Output of a DFT surrogate for real and hypothetical materials:

compound, symmetry, method, E_coh per atom [eV atom⁻¹]
Mg2(SO4)S, P-1, ML-r2SCAN+rVV10, 4.63
CaSnTi2O7, P-1, ML-DFT (r2SCAN), 6.15
C17H16N4O2, P-1, ML-r2SCAN+rVV10, 5.04
Y2CuZn3, Fmmm, ML-DFT (r2SCAN), 3.09
Ti2PtSi2, P4/mbm, ML-DFT (r2SCAN), 5.78
ordered K0.5Na0.5Cu3S2, R-3m, ML-r2SCAN+rVV10, 3.78
Y3Au3Ga, C2/m, ML-DFT (r2SCAN), 4.52
PtAlNi, R-3m, ML-DFT (r2SCAN), 5.34
ordered GeTe0.5S1.5, C2, ML-r2SCAN+rVV10, 3.54
Ba2Pd3MnGa4, P-4m2, ML-r2SCAN+rVV10, 3.92
Ni5SiB2, I4/mcm, ML-DFT (r2SCAN), 5.34
In3Si3Bi, P-1, ML-DFT (r2SCAN), 3.27